Values estimated by a neural network for known or invented materials

BaSr$_{2}$MgSi$_{2}$O$_{8}$ (#2) | ML-r²SCAN | static permittivity 12.7
BaSr$_{6}$V$_{4}$ZnO$_{18}$ (#38) | ML-r²SCAN+U and HSE06 | static permittivity 17.6
LiSrAl3N4 (P-1) | ML-r²SCAN | static permittivity 13.7
ScZnCr$_{3}$HgSe$_{8}$ (#166) | ML-r²SCAN and PBEsol+U | static permittivity 17.6
Sr$_{5}$Bi$_{2}$O$_{2}$ (#123) | ML-r²SCAN+U and HSE06 | static permittivity 19.1
BaZn(SO$_{4}$)$_{2}$ (#148) | ML-r²SCAN | static permittivity 8.8
Sr$_{3}$P$_{2}$S$_{8}$ (#164) | ML-r²SCANh | static permittivity 11.2
YCuSnSe$_{3}$ (#18) | ML-HSEsol | static permittivity 36.6
Ho$_{2}$CrO$_{5}$ (#15) | ML-r²SCAN+U+rVV10 and HSE06 | static permittivity 14.4
Sr$_{2}$ScIn$_{3}$Se$_{6}$ (#12) | ML-r²SCAN and r²SCAN+rVV10 | static permittivity 35.2
YMgGaO4 (Pnma) | ML-r²SCAN | static permittivity 11.8
YAg$_{3}$S$_{3}$ (#162) | ML-r²SCAN | static permittivity 17.4